According to ML-r2SCAN+rVV10, the P4_2/mnm CrO2(100)/P2_1/m Ir4Si5(001) interface (remark: this method failed a lab check) has a work of separation of 3.07 J m-2.